Approximate values from a learned model.

We ran ML-r2SCAN+rVV10 on BiAlP2S8 (P222) (remark: without LO-TO splitting) and found that its highest optical phonon frequency at Γ is 622 cm-1.
When KZnF3 (Pm-3m) is calculated with ML-r²SCAN (remark: without LO-TO splitting), the highest optical phonon frequency at Γ is 424 cm-1.
We ran ML-r²SCAN on TiN2 (C2/c) (remark: without LO-TO splitting) and found that its highest optical phonon frequency at Γ is 1431 cm-1.
We ran ML-r2SCAN+rVV10 on MgAu2S2 (Pna2_1) (remark: without LO-TO splitting) and found that its highest optical phonon frequency at Γ is 382 cm-1.